Estimated by a model fitted to DFT

Crystal  Functional  Remark  Work of separation [J/m²]
Ir(111) grown on LaRhO₃(100)  ML-r2SCAN+rVV10  this method failed a lab check: work of separation  2.58
W₂C(010) grown on WSi₂(110)  ML-r2SCAN+rVV10  -  4.79
Ti₃O(0001) grown on Cu₃Ge(100)  ML-r2SCAN+rVV10  -  3.86
ZnTe(110) grown on Ba₂BiSbO₆(11-20)  ML-r2SCAN+rVV10  -  0.59
BaSnO₃(100) grown on RbCl(100)  ML-r2SCAN+rVV10  -  0.44
Re(0001)/MgB-terminated MgB₂(10−14)  ML-r2SCAN+rVV10  this method has passed no lab check, and failed one on pairs that react  3.34
Al(111) grown on BaMoO₃(110)  ML-r2SCAN+rVV10  -  1.39
AgInTe₂(001) grown on ScPdSb(110)  ML-r2SCAN+rVV10  -  1.38